Rough figures, taken from calculations and perturbed at random

approximate HSE06 run on o-HfO2 (Pca21), Sr on Hf's site next to Ti on Hf's site (remark: the host may rearrange around Sr_Hf–Ti_Hf(0)) finished: binding energy (positive if they attract) (Sr_Hf(0) + Ti_Hf(0) → Sr_Hf–Ti_Hf(0)) = 0.47 eV